Estimated by a model fitted to DFT

| Compound | Case | Theory | Remark | +1/0 level relative to the VBM [eV] |
|---|---|---|---|---|
| polar orthorhombic HfO2 | complex of a hafnium atom occupying an oxygen site and an extra, interstitial chromium atom | ML-estimated HSE06 | shallow levels aren't counted | 3.82 |